Surrogate-model predictions for materials that may not exist:

[ML-r²SCAN+rVV10] Tl4SnZrS6 [P-1], (-122) surface: surface energy σ = 0.32 J m-2
[ML-r²SCAN+rVV10] MoPbPt2SnTe [C2/m], (10-1) slab: surface energy σ = 0.78 J m-2
[ML-r2SCAN] BiScTa2O8 [P-1], (10-1) surface: surface energy σ = 0.85 J m-2
[ML-RPBE] Cu3Pd13S7 [R3m], (02-21) slab: surface energy σ = 0.63 J m-2
[ML-r2SCAN] Al3Ba2Mn2Rh5Se16 [P2/m], (101) slab: surface energy σ = 0.62 J m-2
[ML-r2SCAN] AgNb5 [Cmmm], (100) slab: surface energy σ = 2.17 J m-2
[ML-r2SCAN] Mg3P2 [P42/nmc], (100) surface: surface energy σ = 0.82 J m-2
[ML-r2SCAN] AsMg2 [Pnma], (210) slab: surface energy σ = 0.49 J m-2